crystal & theory & remark & work of adhesion (at most twice the metal's surface energy) [J/m²] \\
\hline
lead(001) on B-terminated dimolybdenum boride (001) (CuAl2 type) & ML-r2SCAN+rVV10 & this method failed a lab check & 0.93 \\
Sr(111) on SiO2(001) (α-cristobalite structure) & ML-r2SCAN+rVV10 & this method failed a lab check & 0.90 \\
silver(001) on sodium chloride (110) (rock salt type) & ML-r2SCAN+rVV10 & this method failed a lab check & 0.474 \\
rhodium(001) on alumina(01$\bar{1}$2) (corundum structure) & ML-r2SCAN+rVV10 & this method failed a lab check & 1.75 \\
potassium(110) on lithium tantalate (11$\bar{2}$0) (lithium niobate type) & ML-r2SCAN+rVV10 & this method failed a lab check & 0.275 \\
bismuth(0001) on nickel germanide (210) (MnP type) & ML-r2SCAN+rVV10 & this method failed a lab check & 0.63 \\
sodium(110) on nickel germanide (210) (MnP type) & ML-r2SCAN+rVV10 & this method failed a lab check & 0.54 \\
potassium(110) on molybdenum dioxide (010) (tugarinovite type) & ML-r2SCAN+rVV10 & this method failed a lab check & 0.309 \\
nickel monoaluminide (110) on titanium disilicide (001) (C54 structure) & ML-r2SCAN+rVV10 & this method failed a lab check & 3.32 \\
tungsten(110) on lithium fluoride (001) (rock salt type) & ML-r2SCAN+rVV10 & this method failed a lab check & 0.418 \\
Rh(001) on ZrN(001) (rock salt structure) & ML-r2SCAN+rVV10 & this method failed a lab check & 4.08 \\
CuZn(110) on niobium pentoxide (100) (B-type pentoxide type) & ML-r2SCAN+rVV10 & this method failed a lab check & 0.74 \\
iridium(001) on diniobium carbide (01$\bar{1}$2) (anti-CdI2 type) & ML-r2SCAN+rVV10 & this method failed a lab check & 5.1 \\
nickel(001) on MoSi-terminated pentamolybdenum trisilicide (110) (W5Si3 type) & ML-r2SCAN+rVV10 & this method failed a lab check & 4.70 \\
nickel(111) on Sn-terminated zirconium tin carbide (0001) (211 MAX type) & ML-r2SCAN+rVV10 & this method failed a lab check & 3.29 \\
antimony(0001) on lithium niobate (11$\bar{2}$0) (lithium niobate type) & ML-r2SCAN+rVV10 & this method failed a lab check & 0.305 \\